Values estimated by a neural network

Compound  Space group  Functional  Average linear thermal expansion coefficient at 300 K [ppm/°C]
Ru2Ta3O10  P42/mnm  ML-r2SCAN  3